Machine-learning estimates, not calculations

Crystal; Space group; Case; Functional; Remark; Result
HfO2; Pca21; Fe on Hf's site next to interstitial Ni; ML-estimated HSE; shallow levels aren't counted; transition level (−4/−3) below E_c 0.38 eV
wurtzite GaN; P63mc; Zn on Ga's site next to interstitial O; ML-estimated HSE; -; binding energy of the complex for Zn_{Ga}⁻¹ + Oᵢ⁰ → (Zn_{Ga}–Oᵢ)⁻¹ (energy released on pairing) 0.16 eV